LaScSn3 [Cmce, No. 64]; ML-r2SCAN; elastic stiffness constant C12 41 GPa
YScPt2Ga4 [Amm2, No. 38]; ML-r2SCAN; interband contribution to ε_2 at 2 eV 21.1
Sr10V6Sb6Pd3O38 [P-3m1, No. 164]; ML-r2SCAN+U shifted to the HSE06 gap; direct optical absorption coefficient α at λ = 589 nm 0.4 per μm
Immm CsS (010) on a F-43m Li2AgSb (110) substrate; ML-r2SCAN+rVV10 with HSE06 band edges; conduction band offset of CsS with respect to Li2AgSb -0.28 eV
Rb2SrUSe4 [P2/m, No. 10], nickel-on-strontium substitution (Ni_Sr); ML-r2SCAN with HSE06 band edges (remark: further charges may be stable); (0/-) defect level below the bottom of the conduction band 0.92 eV
Ba2ScInSe5 [Cmc21]; ML-r2SCAN+rVV10; transverse sound velocity 2.09 km/s
AsPSe3 [Fm-3m, No. 225]; ML-r2SCAN and r2SCAN+rVV10; refractive index 3.85
SmV11FeCo4Ge2 [P63/mmc, No. 194]; ML-r2SCAN; bulk resistivity times mean free path along the axis where the product is largest 33.7 ×10⁻¹⁶ Ω m²